Estimated by a model fitted to DFT

formula & symmetry & system & theory & result \\
\hline
alpha-SnO & P4/nmm & first-neighbour pair formed by substitutional Zn on the Sn site and B on the Sn sublattice & ML-predicted HSE06 & binding energy (positive if they attract) (B_Sn(+1) + Zn_Sn(0) → B_Sn–Zn_Sn(+1)) 0.31 eV \\
wurtzite AlN & P63mc & Li_Al-Mn_Al complex & ML-HSE06 & Fermi-level-dependent binding energy at the conduction band's bottom -1.06 eV \\